# Neural-network predictions for materials that may not exist

When Cs2KMgCd2P3 (space group P63/mmc) is calculated with ML-r2SCAN+rVV10 shifted to the HSE06 gap, the η$_{max}$ of an ideal 0.5 μm thick solar cell (direct transitions only) is 29.3 %.

When triclinic Cd$_2$MgNi$_2$B$_2$P$_4$O$_{18}$ (space group P1, No. 1) is calculated with ML-r2SCAN+U shifted to the HSE06 gap, the η$_{max}$ of an ideal 0.5 μm thick solar cell (direct transitions only) is 0.1 %.

We ran ML-r2SCAN+rVV10 shifted to the HSE06 gap on orthorhombic ordered K$_{0.5}$Li$_{0.5}$TlCl$_2$ (space group I222, No. 23) and found that its η$_{max}$ of an ideal 0.5 μm thick solar cell (direct transitions only) is 0.0 %.

We ran ML-r2SCAN+rVV10 shifted to the HSE06 gap on monoclinic C$_9$H$_7$PS$_2$ (space group P2$_1$/c, No. 14) and found that its η$_{max}$ of an ideal 0.5 μm thick solar cell (direct transitions only) is 0.7 %.

When rhombohedral CS$_2$ (space group R3m, No. 160) is calculated with ML-r2SCAN+rVV10 shifted to the HSE06 gap, the η$_{max}$ of an ideal 0.5 μm thick solar cell (direct transitions only) is 1.2 %.

We ran ML-r2SCAN+rVV10 shifted to the HSE06 gap on orthorhombic Li$_2$HgSnS$_2$Se$_2$ (space group Fmm2, No. 42) and found that its η$_{max}$ of an ideal 0.5 μm thick solar cell (direct transitions only) is 21.6 %.

We ran ML-r2SCAN shifted to the HSE06 gap on triclinic PbSnF$_6$ (space group P$\bar{1}$, No. 2) and found that its η$_{max}$ of an ideal 0.5 μm thick solar cell (direct transitions only) is 0.1 %.

When IrSF (space group P3m1) is calculated with ML-r2SCAN shifted to the HSE06 gap with spin–orbit coupling, the η$_{max}$ of an ideal 0.5 μm thick solar cell (direct transitions only) is 8.2 %.

When orthorhombic Tb$_3$O$_2$(TeO$_3$)$_2$Cl (space group Pnma, No. 62) is calculated with ML-r2SCAN shifted to the HSE06 gap, the η$_{max}$ of an ideal 0.5 μm thick solar cell (direct transitions only) is 0.0 %.

We ran ML-r2SCAN shifted to the HSE06 gap on rhombohedral Mg$_2$YCr$_3$S$_8$ (space group R$\bar{3}$m, No. 166) and found that its η$_{max}$ of an ideal 0.5 μm thick solar cell (direct transitions only) is 5.8 %.

We ran ML-r2SCAN+rVV10 shifted to the HSE06 gap on tetragonal Cs$_2$ZrI$_2$Br$_4$ (space group I4/mmm, No. 139) and found that its η$_{max}$ of an ideal 0.5 μm thick solar cell (direct transitions only) is 1.7 %.

When cubic SrCl$_2$ (space group Fm$\bar{3}$m, No. 225) is calculated with ML-r2SCAN shifted to the HSE06 gap with spin–orbit coupling, the η$_{max}$ of an ideal 0.5 μm thick solar cell (direct transitions only) is 0.0 %.

When tetragonal PbCo$_2$Nb$_2$O$_8$ (space group I4$_1$cd, No. 110) is calculated with ML-r2SCAN+U shifted to the HSE06 gap, the η$_{max}$ of an ideal 0.5 μm thick solar cell (direct transitions only) is 0.6 %.

We ran ML-r2SCAN shifted to the HSE06 gap on orthorhombic AgThNTe (space group Pmma, No. 51) and found that its η$_{max}$ of an ideal 0.5 μm thick solar cell (direct transitions only) is 17.1 %.

When triclinic TaSeO$_5$ (space group P1, No. 1) is calculated with ML-r2SCAN+U shifted to the HSE06 gap, the η$_{max}$ of an ideal 0.5 μm thick solar cell (direct transitions only) is 0.0 %.

When orthorhombic Ba$_3$TaAs$_3$O (space group Pnma, No. 62) is calculated with ML-r2SCAN shifted to the HSE06 gap, the η$_{max}$ of an ideal 0.5 μm thick solar cell (direct transitions only) is 24.6 %.

When C6H10N4 (space group P21/c) is calculated with ML-r2SCAN+rVV10 shifted to the HSE06 gap, the η$_{max}$ of an ideal 0.5 μm thick solar cell (direct transitions only) is 0.3 %.

We ran ML-r2SCAN shifted to the HSE06 gap on rhombohedral Cs$_4$SrMg$_3$F$_{12}$ (space group R$\bar{3}$m, No. 166) and found that its η$_{max}$ of an ideal 0.5 μm thick solar cell (direct transitions only) is 0.0 %.

When triclinic MnTi$_3$Sb$_2$(PO$_4$)$_6$ (space group P1, No. 1) is calculated with ML-r2SCAN+U shifted to the HSE06 gap, the η$_{max}$ of an ideal 0.5 μm thick solar cell (direct transitions only) is 15.1 %.

When orthorhombic CdSe (space group Pmmn, No. 59) is calculated with ML-r2SCAN+rVV10 shifted to the HSE06 gap, the η$_{max}$ of an ideal 0.5 μm thick solar cell (direct transitions only) is 27.1 %.

We ran ML-r2SCAN+rVV10 shifted to the HSE06 gap on triclinic C$_{12}$H$_9$AuBr$_3$B$_3$ (space group P$\bar{1}$, No. 2) and found that its η$_{max}$ of an ideal 0.5 μm thick solar cell (direct transitions only) is 6.7 %.

We ran ML-r2SCAN shifted to the HSE06 gap on triclinic CaRa$_2$Ge$_3$O$_9$ (space group P$\bar{1}$, No. 2) and found that its η$_{max}$ of an ideal 0.5 μm thick solar cell (direct transitions only) is 0.0 %.

When KPtAuF6 (space group P-31c) is calculated with ML-r2SCAN shifted to the HSE06 gap, the η$_{max}$ of an ideal 0.5 μm thick solar cell (direct transitions only) is 1.1 %.

When monoclinic ThPuBr$_6$ (space group C2, No. 5) is calculated with ML-r2SCAN+rVV10 shifted to the HSE06 gap, the η$_{max}$ of an ideal 0.5 μm thick solar cell (direct transitions only) is 7.6 %.